Q: What does ML-HSE06+SOC give for the interface of InGaP (In fraction 0.25) with AlP grown on InP(001) (remark: this method failed a lab check)?
A: The CBM of AlP relative to In0.25Ga0.75P is -0.25 eV.

Q: What does ML-HSE06+SOC give for the interface of SiSn (Sn fraction 0.03125) with SiGe (Ge fraction 0.75) grown on Si0.75Ge0.25(001) (remark: this method failed a lab check)?
A: The CBM of Si0.25Ge0.75 relative to Si0.96875Sn0.03125 is 0.36 eV.

Q: What does ML-HSE06+SOC give for the interface of GaAsP (P fraction 0.625) with Ge grown on GaAs(001) (remark: this method failed a lab check)?
A: The CBM of Ge relative to GaAs0.375P0.625 is -0.18 eV.

Task: estimate the ML-HSE06+SOC result for the interface of In0.875Ga0.125As0.8125Sb0.1875 with AlGaSb (Al fraction 0.6875) grown on InP(001) (remark: this method failed a lab check).
Answer: CBM of Al0.6875Ga0.3125Sb relative to In0.875Ga0.125As0.8125Sb0.1875 0.99 eV

Q: What does ML-HSE06+SOC give for Si/In0.25Al0.4375Ga0.3125As on Ge(110) (remark: this method failed a lab check)?
A: The CBM of In0.25Al0.4375Ga0.3125As relative to Si is 0.53 eV.

Q: What does ML-HSE06+SOC give for the interface of AlGaSb (Al fraction 0.875) with GaSb grown on AlSb(001) (remark: this method failed a lab check)?
A: The CBM of GaSb relative to Al0.875Ga0.125Sb is -0.55 eV.

Q: What does ML-HSE06+SOC give for In0.75Ga0.25As0.4375P0.5625/InP on GaSb(110) (remark: this method failed a lab check)?
A: The CBM of InP relative to In0.75Ga0.25As0.4375P0.5625 is 0.19 eV.

Task: estimate the ML-HSE06+SOC result for the interface of AlGaAs (Al fraction 0.8125) with In0.5625Al0.4375As0.0625P0.9375 grown on In0.375Ga0.625As(001) (remark: this method failed a lab check).
Answer: CBM of In0.5625Al0.4375As0.0625P0.9375 relative to Al0.8125Ga0.1875As 0.03 eV

Task: estimate the ML-HSE06+SOC result for the interface of SiGe (Ge fraction 0.21875) with SiGe (Ge fraction 0.4375) grown on Si(001) (remark: this method failed a lab check).
Answer: CBM of Si0.5625Ge0.4375 relative to Si0.78125Ge0.21875 0.08 eV

Q: What does ML-HSE06+SOC give for Hg0.125Cd0.3125Mg0.5625S0.75Te0.25/In0.5Al0.125Ga0.375P on GaAs(001) (remark: this method failed a lab check)?
A: The CBM of In0.5Al0.125Ga0.375P relative to Hg0.125Cd0.3125Mg0.5625S0.75Te0.25 is 0.44 eV.

Task: estimate the ML-HSE06+SOC result for the interface of In0.375Al0.5Ga0.125N with AlN grown on Al0.1875Ga0.8125N(0001) (remark: this method failed a lab check).
Answer: CBM of AlN relative to In0.375Al0.5Ga0.125N 1.72 eV

Task: estimate the ML-HSE06+SOC result for In0.625Ga0.375As/Hg0.0625Cd0.9375S on InP(001) (remark: this method failed a lab check).
Answer: CBM of Hg0.0625Cd0.9375S relative to In0.625Ga0.375As 0.10 eV

Q: What does ML-HSE06+SOC give for the interface of Sn with SiGe (Ge fraction 0.03125) grown on Si(001) (remark: this method failed a lab check)?
A: The CBM of Si0.96875Ge0.03125 relative to Sn is -0.20 eV.

Task: estimate the ML-HSE06+SOC result for Hg0.0625Mg0.9375S/Zn0.9375Mg0.0625S0.3125Se0.6875 on ZnSe(110) (remark: this method failed a lab check).
Answer: CBM of Zn0.9375Mg0.0625S0.3125Se0.6875 relative to Hg0.0625Mg0.9375S -0.20 eV

Q: What does ML-HSE06+SOC give for the interface of GaAsP (P fraction 0.875) with AlAs grown on InP(110) (remark: this method failed a lab check)?
A: The CBM of AlAs relative to GaAs0.125P0.875 is 0.49 eV.

Task: estimate the ML-HSE06+SOC result for the interface of In0.9375Ga0.0625As0.875Sb0.125 with Al0.9375Ga0.0625As0.6875Sb0.3125 grown on Al0.1875Ga0.8125Sb(001) (remark: this method failed a lab check).
Answer: CBM of Al0.9375Ga0.0625As0.6875Sb0.3125 relative to In0.9375Ga0.0625As0.875Sb0.125 0.95 eV

Q: What does ML-HSE06+SOC give for the interface of InGaAs (In fraction 0.4375) with In0.5625Ga0.4375P0.5625Sb0.4375 grown on In0.05Ga0.95As(001) (remark: this method failed a lab check)?
A: The CBM of In0.5625Ga0.4375P0.5625Sb0.4375 relative to In0.4375Ga0.5625As is 0.42 eV.

Task: estimate the ML-HSE06+SOC result for the interface of InAs with ZnCdSe (Zn fraction 0.875) grown on GaAs(110) (remark: this method failed a lab check).
Answer: CBM of Zn0.875Cd0.125Se relative to InAs 0.60 eV

Task: estimate the ML-HSE06+SOC result for the interface of InAlAs (In fraction 0.6875) with In0.8125Al0.1875As0.4375P0.5625 grown on GaAs0.375Sb0.625(001) (remark: this method failed a lab check).
Answer: CBM of In0.8125Al0.1875As0.4375P0.5625 relative to In0.6875Al0.3125As 0.08 eV

Q: What does ML-HSE06+SOC give for the interface of GaAsSb (Sb fraction 0.25) with AlAsP (P fraction 0.375) grown on In0.75Al0.25As(001) (remark: this method failed a lab check)?
A: The CBM of AlAs0.625P0.375 relative to GaAs0.75Sb0.25 is 0.24 eV.

Q: What does ML-HSE06+SOC give for the interface of AlGaAs (Al fraction 0.75) with InAlP (In fraction 0.5625) grown on GaAs0.8125Sb0.1875(001) (remark: this method failed a lab check)?
A: The CBM of In0.5625Al0.4375P relative to Al0.75Ga0.25As is -0.05 eV.

Q: What does ML-HSE06+SOC give for the interface of InAlAs (In fraction 0.8125) with InP grown on GaSb(001) (remark: this method failed a lab check)?
A: The CBM of InP relative to In0.8125Al0.1875As is 0.23 eV.

Task: estimate the ML-HSE06+SOC result for the interface of AlGaN (Al fraction 0.375) with InGaN (In fraction 0.25) grown on GaN(0001) (remark: this method failed a lab check).
Answer: CBM of In0.25Ga0.75N relative to Al0.375Ga0.625N -1.10 eV

Q: What does ML-HSE06+SOC give for Si0.03125Ge0.96875/GaAs0.75Sb0.25 on GaAs0.3125P0.6875(001) (remark: this method failed a lab check)?
A: The CBM of GaAs0.75Sb0.25 relative to Si0.03125Ge0.96875 is 0.03 eV.